Estimates for ideal, clean interfaces

When CdGeAs2 (100) [I-42d] grown on Sr3As4 (110) [Fdd2] is calculated with ML-r2SCAN+rVV10, the work per unit area to separate the interface into two free surfaces is 0.96 J/m^2.